Estimates, from a fitted model

Columns: ML-estimated melting temperature [K]; ML-estimated thermal conductivity [W/(m K)]; ML-estimated mean atomic volume [Å³]; ML-estimated bulk modulus B [gigapascals]
Li<sub>4</sub>H<sub>4</sub>Bi is 700 2.3 12.57 22.4
Pt<sub>2</sub>As is 1300 14 15.91 198
ZnFeSiSn<sub>2</sub> is 910 6.9 18.00 92
ClF is 180 1.8 20.0 7.7
MgClF is 1200 5.9 16.23 49.7
Ca<sub>10</sub>Mn<sub>6</sub>S<sub>21</sub>Se is 1300 1.4 21.8 52
EuI<sub>2</sub>F<sub>12</sub> is 490 1.0 15.88 19.2
IF is 350 1.2 25.2 11.7